Learned estimates of DFT results for possibly hypothetical materials.

When the neutral point defect Vac_N in iron mononitride (FeN) (space group P4/nmm) (N-rich) is calculated with ML-r2SCAN meta-GGA, the formation energy is 1.1 eV.
When C17H12F12Ga12 (space group I-4) is calculated with ML-HSE06 hybrid DFT, the predicted band gap is 3.9 eV.
We ran ML-r2SCAN meta-GGA on an amorphous SiO2/HfO2 gate stack with 75% Pb–25% Ta oxide dipole layer (remark: a learned potential made the glass; this method failed a lab check; the HfO2 is largely crystalline) and found that its V_th shift is -0.73 V.
When the lanthanum cobalt antimonide LaCo4Sb2 (space group P4_2/mnm) is calculated with ML-r2SCAN meta-GGA, the K_0 is 103 GPa.
When a-AsSbTeSe (atomic ratio As:Sb:Te:Se = 10:13:70:7) is calculated with an ML model of a learned potential, the mass per unit volume is 5.8 g/cc.
We ran ML-r2SCAN meta-GGA on the (102) ordered MgTe0.75Se0.25 surface (space group P-4m2) and found that its ionization potential is 6.1 eV.
When Au2InScSnTh (space group P-4m2) is calculated with ML-r2SCAN meta-GGA, the predicted band gap is 0.1 eV.
When In0.5Ga0.5P/Al0.5Ga0.5As, strained to GaAs (001) is calculated with ML-HSE06 + spin-orbit coupling (remark: this method failed a lab check), the E_v(first layer) - E_v(second layer) is -0.2 eV.